About these data: all values are estimated by a machine-learned model of the named method and are neither calculated nor measured. Some random noise has been added.

If ML-HSE06 is used for a substitutional manganese atom next to a substitutional rhenium atom in elemental silicon (Si), the resulting complex binding energy (positive means attraction) for neutral defects is about 2.01 eV.
What does ML-r2SCAN+rVV10 give for the interfacial work of separation of the Ag(001)/PdCoO₂(011̄2) interface after the addition of 3.5e14 atoms/cm² of F (remark: this method has passed no lab check, and failed one on pairs that react)? 1.31 J/m^2.
When Te on a host lattice site at the interface between HfRh and Ge(001) (remark: an idealized interface) is treated with ML-r2SCAN, the interfacial segregation energy (energy at the preferred interface site, taking the semiconductor interior as zero) is about -1.9 eV.
The ML-r2SCAN functional places the dopant segregation energy (positive if the dopant prefers the semiconductor interior to every interface site) for substitutional Zn located at the SiGe(110)/Mo₃Ge (A15) boundary (remark: an idealized interface) at about -1.2 eV.
